# Properties predicted by machine learning for possibly hypothetical materials (not first-principles results)

Calculations on the point defect Li$_{i}$ in HgZn$_2$Se$_3$ in #9 with ML-HSE (remark: further charges may be stable) yield a (1+/0) CTL above the VBM of 1.48 eV.
Calculations on the Fe/AlN(0001) metal-semiconductor junction with ML-r2SCAN with HSE06 band edges (remark: this method failed a lab check) yield an n-type Schottky barrier height of 2.78 eV.
With ML-r2SCAN+rVV10, we obtain for a-(TiO$_2$)$_{0.842}$(Nb$_2$O$_5$)$_{0.049}$(Y$_2$O$_3$)$_{0.044}$(ZnO)$_{0.066}$ (remark: a learned potential made the glass) a mass density ρ$_m$ of 4.24 g/cm3.
Calculations on Pd3Ni on amorphous ZrO2 with 2 O/nm² between them with ML-r²SCAN (remark: a learned potential made the glass; this method failed a lab check) yield a Φ$_m$,eff of 5.18 eV.
With ML-r²SCAN, we obtain for CoTi on amorphous SiO2 (remark: a learned potential made the glass) an unrelaxed interfacial separation energy per unit area of 2.29 J m⁻².
Calculations on the point defect Li$_{Zn}$ in ZnIn$_2$SSe$_3$ in #1 with ML-HSE (remark: further charges may be stable) yield a (0/1-) CTL above the VBM of 0.21 eV.
With ML-r²SCAN, we obtain for the neutral point defect Vac$_{Ge}$ in CdGeAs$_2$ in #122 (μ_Ge at the Ge-rich limit) an E$_{form}$ of 1.75 eV.
Calculations on tetragonal CeFe2Ge2 in I4/mmm, #139 with ML-r²SCAN yield a plasma energy ħω_p of 2.54 eV.